To the reader: each result here is what a machine-learned model estimates the named functional would give, not a calculation or measurement. Some random noise has been added.

Note on a substitutional Zn atom placed at the PtSn (relaxed from COD 1539840)-on-Si (111) interface (remark: an idealized interface): segregation energy (best interface site versus semiconductor bulk, negative values favour pile-up) with estimated r²SCAN is about -1.6 eV.
For one S atom in an interstitial position at the interface of SiGe (001) with an overlayer of Re (remark: an idealized interface), the solute segregation energy (energy with the dopant at its preferred interface site less that with it in the semiconductor) at the estimated r²SCAN level of theory is about -3.73 eV.
The table lists the estimated r²SCAN segregation energy (dopant energy at the best interface site minus that inside the semiconductor) for a single Zn interstitial where Cu3Se2 meets Si (110) (remark: an idealized interface) as -2.9 eV.
For one Al atom in an interstitial position at an interface site in the PdSi/Ge (001) stack (remark: an idealized interface), we find the estimated r²SCAN segregation energy (final minus initial energy as the dopant leaves the semiconductor interior for the best interface site) to be -3.23 eV.
Entry for a substitutional Te atom where Mg meets SiGe (110) (remark: an idealized interface): estimated r²SCAN best-site segregation energy = -1.9 eV.
Note that the estimated r²SCAN interfacial segregation energy for a single Be atom replacing Ge sitting between the YSi film and the Ge (110) surface (remark: an idealized interface) is about -1.0 eV.
This section concerns Pd at an interstitial site sitting between the PdCoO2 film and the Si (111) surface (remark: an idealized interface), whose segregation energy per dopant atom in estimated r²SCAN is about -0.92 eV.
The estimated r²SCAN functional places the dopant segregation energy (best interface site relative to the semiconductor interior, negative if the interface is preferred) for one O atom in an interstitial position sitting between the Al2O3 film and the Si (001) surface (remark: an idealized interface; a learned potential made the glass) at about -0.17 eV.
The estimated r²SCAN result for the dopant segregation energy (positive if the dopant prefers the semiconductor interior to every interface site) of Ti (hcp) on Si (110) with Ge substituting for Si at the interface (remark: an idealized interface) is about 0.09 eV.
This section concerns the B_i defect at the boundary between Ge (110) and a film of C49-TiSi2 (remark: an idealized interface), whose interface segregation energy in estimated r²SCAN is -3.44 eV.
Next is an extra Sc atom between lattice sites in the interfacial region of Tm0.7Al0.3O0.91N0.39/SiGe3 (001) (remark: an idealized interface; a learned potential made the glass), where estimated r²SCAN puts the interface segregation energy at about -5.2 eV.
What does estimated r²SCAN give for the segregation energy (dopant energy at the best interface site minus that inside the semiconductor) of the Cl interstitial at the plane of contact between Ta2B and Si (001) (remark: an idealized interface)? -2.66 eV.
The minimum segregation energy (interface minus semiconductor interior, at the most favourable site) obtained with estimated r²SCAN for an interface between Mg0.8Al0.2O1.1 and Si (001) containing the Sn-on-Si substitution (remark: an idealized interface; a learned potential made the glass) is -0.33 eV.
Method: estimated r²SCAN; property: dopant segregation energy; structure: a single Fe interstitial at the buried interface of NbB-covered Si (001) (remark: an idealized interface); value: about -2.1 eV.
Going by estimated r²SCAN, the interfacial dopant segregation energy for an extra C atom between lattice sites at the junction of NiGa and Si (111) (remark: an idealized interface) should be -2.5 eV.
